Machine-learned estimates follow: all values approximate what the named method would give, and none is a calculation or measurement. Some random noise has been added.

Modelling the Pb(111)/Zr-ended Zr2SnC(0001) (211 MAX structure) junction incorporating a sheet density of 7.3e14 C atoms per cm² (remark: this method has passed no lab check, and failed one on pairs that react) with estimated r2SCAN+rVV10, one finds that the relaxed adhesion energy (work per area to split the interface, minimized over which surface keeps the impurity) is 1.6 J/m².
For the interface between K(110) and TiAl-ended Ti3AlC(001) (antiperovskite structure) containing C at a coverage of 1.71 ML (remark: this method has passed no lab check, and failed one on pairs that react), the relaxed interfacial work of separation expected from estimated r2SCAN+rVV10 is 0.7 J/m².
System: an overlayer of CuZn(110) on Sr2TiO4(001) (K2NiF4 structure) with F at a coverage of 0.62 ML at the buried interface (remark: this method failed a lab check: a work of adhesion's change between two substrates); functional: estimated r2SCAN+rVV10; relaxed adhesion energy (work per area to split the interface, minimized over which surface keeps the impurity): 1.6 J/m².
Estimated r2SCAN | the Au(001)/TaB(101) (CrB structure) junction incorporating a sheet density of 3.8e14 N atoms per cm² (remark: not checked against measurements) | interfacial work of separation | 1.5 J/m2
Using estimated r2SCAN, we find that the relaxed separation work (lower of the values for leaving the impurity on the film or on the substrate) for SrO-ended SrTiO3(001) (cubic perovskite structure) covered first with 1.1e15 atoms/cm² of B and then with Nb(110) (remark: not checked against measurements) is 1.48 J/m2.
The estimated r2SCAN value of the work of separation after relaxation for the interface between Sb(0001) and Al2O3(0001) (corundum structure) containing 11.7 F atoms per square nanometre (remark: not checked against measurements) is 0.95 J/m2.
The estimated r2SCAN+rVV10 number for the work of separation (relaxed separated slabs minus the joined interface, per unit area, with the impurity on its preferred side) of Sc-ended aluminium diboride-type ScB2(0001) coated with Cu(111), with 3.9e14 Cl atoms per square centimetre at the boundary (remark: this method has passed no lab check, and failed one on pairs that react) is about 1.1 J/m².
Question: For RuAl(110) on orthorhombic perovskite-type LaScO3(001) with F at 0.56 monolayer coverage where the two meet (remark: this method failed a lab check: a work of adhesion's change between two substrates), what is the relaxed separation energy per unit area in estimated r2SCAN+rVV10? Answer: 1.6 J/m2.
Applied to a layer of Ru(0001) on a substrate of CdF2(111) (fluorite structure) with a sheet density of 1.3e15 F atoms per cm² sandwiched between them (remark: not checked against measurements), estimated r2SCAN gives the film-substrate work of separation (including relaxation, with the impurity remaining on the surface where it is more stable) as 0.1 J/m2.
The table lists the estimated r2SCAN+rVV10 work of separation for an interface holding B at an areal density of 5.7 nm^-2 between Na(110) and CrB-type TaB(111) (remark: this method has passed no lab check, and failed one on pairs that react) as 1.4 J/m².
Evaluating the relaxed separation work (lower of the values for leaving the impurity on the film or on the substrate) for the Pb(111)/V-ended 211 MAX-type V2AlC(0001) junction incorporating S impurities at 1.2e15 cm⁻² (remark: not checked against measurements) with estimated r2SCAN gives 0.2 J/m2.
Modelling Tl(0001) on SnO2-ended BaSnO3(001) (cubic perovskite structure) with 9.3e14 atoms/cm² of H between them (remark: this method failed a lab check: a work of adhesion's change between two substrates) with estimated r2SCAN+rVV10, one finds that the separation energy per unit area (after relaxation, impurity kept on the side that minimizes the energy) is 0.5 J/m2.
